{"compound": "GdGe15Te31I", "space_group": "P1, no. 1", "system": "temperature: 300 K", "method": "ML-r²SCAN+rVV10", "median phonon mean free path for heat conduction [nm]": 17.3}
{"compound": "MnB2TeSeO2", "space_group": "P3, no. 143", "system": "temperature: 300 K", "method": "ML-r²SCAN+rVV10", "median phonon mean free path for heat conduction [nm]": 64}
{"compound": "NiGa2SnO6", "space_group": "C2/c", "system": "at 300 K", "method": "ML-r²SCAN", "median phonon mean free path for heat conduction [nm]": 159}
{"compound": "TcCl4", "space_group": "Pbca, no. 61", "system": "temperature: 300 K", "method": "ML-r²SCAN+rVV10", "median phonon mean free path for heat conduction [nm]": 14.3}